Machine-learning estimates, not calculations

{"compound": "corundum Al₂O₃", "space_group": "R-3c", "system": "Al-vacancy-assisted migration of Al-site Nb, singly negative", "method": "ML-HSE06", "migration barrier [eV]": 2.7}
{"compound": "3C-SiC", "space_group": "F-43m", "system": "C on Si's site next to Cl on C's site", "method": "surrogate HSE06", "E_bind (EF at midgap, energy cost of separating the pair) [eV]": 1.85}
{"compound": "MgO", "space_group": "Fm-3m", "system": "pair made of a vanadium interstitial defect and a Sn dopant on a Mg site", "method": "estimated HSE06", "E_bind (EF at the VBM, energy cost of separating the pair) [eV]": -2.27}
{"compound": "zinc-blende CdTe", "space_group": "F-43m", "system": "Sc on Cd's site next to interstitial Co", "method": "surrogate HSE06", "remark": "shallow levels aren't counted", "(2+/+) thermodynamic transition level above the valence band edge [eV]": 1.49}
{"compound": "monoclinic ZrO₂", "system": "pair made of a Mn dopant on a Zr site and a F dopant on an O site", "method": "surrogate HSE06", "remark": "shallow levels aren't counted", "(0/-) thermodynamic transition level above the valence band edge [eV]": 2.58}
{"compound": "wurtzite BeO", "space_group": "P63mc", "system": "Li on Be's site next to N on O's site", "method": "ML-predicted HSE06", "E_bind (Li(Be)⁻ + N(O)⁺ ⇌ (Li(Be)–N(O))⁰, energy cost of separating the pair) [eV]": 1.31}
{"compound": "2H-MoS₂", "space_group": "P6₃/mmc", "system": "pair made of a Na interstitial defect and a Re dopant on a Mo site", "method": "ML-predicted HSE06", "remark": "shallow levels aren't counted", "(+/0) thermodynamic transition level above the valence band edge [eV]": 1.38}
{"compound": "fluorite-type CaF₂", "space_group": "Fm-3m", "system": "vanadium hopping between interstitial positions, net charge 0", "method": "ML-estimated HSE06", "migration barrier [eV]": 1.45}